Estimates, from a fitted model

For each compound: ML-estimated bulk modulus [GPa]; ML-estimated characteristic Debye temperature [K]; ML-estimated formation enthalpy [eV/atom]
AlBa<sub>2</sub>SbO<sub>6</sub>: 169, 519, -2.87
V<sub>0.94</sub>Pd<sub>0.06</sub>: 175, 403, -0.06
K<sub>4</sub>Si: 9.6, 165, -0.07
cubic Ta<sub>2</sub>GeO<sub>7</sub> [Pa-3]: 136, 424, -2.69
Zn5CuTe6: 46.8, 218, -0.54
NiSrGe<sub>2</sub>O<sub>6</sub>: 109, 442, -2.16
P<sub>3</sub>H<sub>5</sub>O<sub>10</sub>: 22.3, 370, -1.84
orthorhombic Fe<sub>0.4</sub>Co<sub>0.6</sub>Cd<sub>2</sub> [Pnnm]: 82, 233, 0.07
OsC2: 379, 605, 0.23
ScYbAg<sub>2</sub>O<sub>4</sub>: 122, 311, -2.46
Fe<sub>85</sub>C<sub>15</sub>: 165, 386, 0.03
BaCo<sub>0.9</sub>Rh<sub>0.1</sub>Ga: 28.7, 157, -0.29
ScCaTeO<sub>6</sub>: 115, 494, -2.58
RhVNO<sub>6</sub>: 57, 341, -1.21
FeIr<sub>4</sub>: 304, 375, -0.04
Ta4Hf3Se14: 43.5, 192, -1.12